Estimates, from a fitted model

For each compound: ML-estimated room-temperature thermal conductivity [W m⁻¹ K⁻¹]; ML-estimated Young's modulus [GPa]; ML-estimated mean atomic volume [Å^3]
As$_{0.672}$Zr$_{0.448}$Ir$_{0.98}$Sb$_{0.9}$: 3.55 171 19.09
rubidium technetium bismuth bromide Rb$_{9}$Tc$_{2}$Bi$_{3}$Br$_{26}$: 0.329 18.1 34.9
KBi(MoO4)2: 1.41 57 14.93
sodium nickel tin oxide NaNi$_{0.4}$Sn$_{1.6}$O$_{4}$ (Pnma): 3.37 153 11.92
TbMnIn3Ga2Se10: 0.89 47.9 26.4
titanium niobium carbide Ti$_{0.85}$Nb$_{0.15}$C$_{0.95}$: 36.1 475 10.60
zirconium titanium cobalt antimonide Zr$_{0.95}$Ti$_{0.05}$CoSb: 13.7 200 18.53
magnesium zirconium sulfide Mg$_{4}$Zr$_{3}$S$_{10}$: 1.94 82 20.8
Si$_{0.98}$Ge$_{0.02}$O$_{2}$: 5.3 92 12.92
nickel arsenide NiAs$_{3}$: 16.2 141 17.59
cesium tin mercury telluride Cs$_{2}$Sn$_{3}$HgTe$_{8}$: 0.362 22.4 39.4
ZnB2O6: 5.4 95 10.57
Cu2ZrO4: 3.79 165 10.90
yttrium ruthenium antimonide YRuSb: 11.4 141 21.2
RbPbF3: 1.00 36.4 20.8
sodium thallium bromide NaTlBr$_{2}$: 0.474 21.4 31.0
GaSb$_{0.4}$P$_{0.6}$: 12.6 110 23.3
BiAgCdBeTe$_{4}$: 0.64 38.7 29.4
NiCoSr$_{4}$Na$_{3}$As$_{5}$: 1.15 61 24.9
Tl4SiS4: 0.433 19.3 26.9
AlZnSbSe: 6.7 75 25.8
Li$_{2}$Rb$_{2}$TeO$_{5}$: 1.24 67 14.48
Pb$_{2}$ScPO$_{6}$: 1.55 107 13.85
Ce0.95Eu0.05O2: 9.0 213 13.34